# Properties predicted by machine learning (not calculations)

crystal  theory  interfacial energy per unit area (γ_int) [J m-2]
ErS/Si(110) stack  ML-DFT-r2SCAN  0.76